Formula	Functional	Valence-band edge of the film above that of the substrate [eV]
cubic GeTe(110) covered by CaCrO4(101), lattice match 2	ML-r2SCAN+rVV10 with HSE06 band edges	-3.49
SiC(110) (F-43m) covered by Ag2SeO4(011)	ML-r2SCAN+rVV10 with HSE06 band edges	-0.94